Estimated by a model fitted to DFT

Fm-3m KF(100) on top of P-4m2 InGaSb₂(100) [zincblende (110)] was studied in ML-predicted r²SCAN+rVV10, where its work of interfacial separation equals 0.27 J m⁻². Fm-3m ThGe(100) on F-43m TaRuSb(110) was studied in ML-predicted r²SCAN+rVV10 (remark: this method failed a lab check: work of separation), where its work of interfacial separation equals 2.31 J m⁻². Within ML-predicted r²SCAN+rVV10, R-3c Al2O3(0001) on Fm-3m YN(100) is found to have a work of interfacial separation of 1.9 J m⁻². Within ML-predicted r²SCAN+rVV10, I-4 Ni₃P(100) on top of Fm-3m LiBr(100) (remark: this method failed a lab check: work of separation) is found to have a work of interfacial separation of 0.65 J m⁻². P6₃/m Nb₃Te₄(10-10) on top of Pm-3m TiIr₃(100) was studied in ML-predicted r²SCAN+rVV10, where its work of interfacial separation equals 2.49 J m⁻². I-4 Ni₃P(101) on top of R-3c Ga₂O₃(0001) was studied in ML-predicted r²SCAN+rVV10 (remark: this method failed a lab check: work of separation), where its work of interfacial separation equals 1.37 J m⁻². Within ML-predicted r²SCAN+rVV10, P63/mmc Mg(10-10) on I4/m CsAgO(100) (remark: this method failed a lab check: work of separation) is found to have a work of interfacial separation of 0.6 J m⁻². Cmcm ScSi(001) on Im-3m Na(110) was studied in ML-predicted r²SCAN+rVV10, where its work of interfacial separation equals 0.87 J m⁻². I4/mmm NbPd3(112) on P63/mmc V2GaC(10-10) was studied in ML-predicted r²SCAN+rVV10, where its work of interfacial separation equals 2.6 J m⁻². P4₂/mnm MoO₂(001) on top of P4/mmm TiAl(101) was studied in ML-predicted r²SCAN+rVV10, where its work of interfacial separation equals 3.22 J m⁻². I4/mcm Ba₃SiO₅(112) on top of I-42d CuAlS₂(110) was studied in ML-predicted r²SCAN+rVV10, where its work of interfacial separation equals 1.04 J m⁻². Within ML-predicted r²SCAN+rVV10, P6₃/mmc Tm(10-10) on top of Pnnm Zr₂Se(100) is found to have a work of interfacial separation of 2.23 J m⁻². Pnma HfSi(001) on top of C2/m TiO(001) was studied in ML-predicted r²SCAN+rVV10, where its work of interfacial separation equals 2.3 J m⁻². Pnma TiSi(001) on top of Pm-3m LuPd(110) was studied in ML-predicted r²SCAN+rVV10, where its work of interfacial separation equals 2.5 J m⁻². Within ML-predicted r²SCAN+rVV10, P6₃mc MoN(10-10) on top of Fm-3m Fe₃Si(100) is found to have a work of interfacial separation of 4.64 J m⁻². Within ML-predicted r²SCAN+rVV10, Fd-3m SrPd₂(110) on top of Pm-3m ErMg(110) is found to have a work of interfacial separation of 2.89 J m⁻². Within ML-predicted r²SCAN+rVV10, Pm-3m Ni3Ge(110) on Im-3m Nb(100) is found to have a work of interfacial separation of 4.9 J m⁻². P6₃/mmc Be(10-11) on top of P6/mmm ThNi₂(10-11) was studied in ML-predicted r²SCAN+rVV10, where its work of interfacial separation equals 3.2 J m⁻². Within ML-predicted r²SCAN+rVV10, I4/mmm In(110) on Immm Na2PtO2(010) (remark: this method failed a lab check: work of separation) is found to have a work of interfacial separation of 0.81 J m⁻². Ir(111) on N-ended TaN(11−21) (ε-TaN structure) was studied in ML-predicted r²SCAN+rVV10 (remark: this method has passed no lab check, and failed one on pairs that react), where its work of separation (WoS) equals 3.25 J m⁻². Pm-3m TbZn(110) on top of P4/mmm NbRu(111) was studied in ML-predicted r²SCAN+rVV10, where its work of interfacial separation equals 3.73 J m⁻². Within ML-predicted r²SCAN+rVV10, Pa-3 PtP₂(100) on top of I-42m Zr₃GeO₈(001) is found to have a work of interfacial separation of 1.2 J m⁻². P-6m2 WC(11-20) on top of Im-3m Na(100) was studied in ML-predicted r²SCAN+rVV10, where its work of interfacial separation equals 1.52 J m⁻². I4/mmm In(001) on top of Pnma SrRuO₃(010) was studied in ML-predicted r²SCAN+rVV10, where its work of interfacial separation equals 1.68 J m⁻². P6/mmm LaCu₂(10-11) on top of Fm-3m CaS(100) was studied in ML-predicted r²SCAN+rVV10 (remark: this method failed a lab check: work of separation), where its work of interfacial separation equals 0.93 J m⁻². Within ML-predicted r²SCAN+rVV10, Ir(001) on a MoN-terminated MoN(11−20) substrate (remark: this method has passed no lab check, and failed one on pairs that react) is found to have a work of separation (WoS) of 4.43 J m⁻². Within ML-predicted r²SCAN+rVV10, Pm-3m HfRu(100) on top of P2₁3 CoSi(111) is found to have a work of interfacial separation of 5 J m⁻². Cmcm YGe₃(010) on top of Fdd2 Y₃Ge₅(011) was studied in ML-predicted r²SCAN+rVV10, where its work of interfacial separation equals 2.14 J m⁻². Within ML-predicted r²SCAN+rVV10, Pa-3 PdAs₂(100) on top of F-43m SiC(110) (remark: this method failed a lab check: work of separation) is found to have a work of interfacial separation of 2.29 J m⁻². P63/mcm Hf5Ge3(10-10) on R-3m KHoS2(10-14) was studied in ML-predicted r²SCAN+rVV10 (remark: this method failed a lab check: work of separation), where its work of interfacial separation equals 1.66 J m⁻². TiAl(101) on MoSi2(001) (molybdenum disilicide structure) was studied in ML-predicted r²SCAN+rVV10 (remark: this method has passed no lab check, and failed one on pairs that react), where its work of separation (WoS) equals 3.54 J m⁻². Within ML-predicted r²SCAN+rVV10, I-42d ZnSiAs₂(101) on top of P4₂/mnm GeO₂(110) is found to have a work of interfacial separation of 0.63 J m⁻².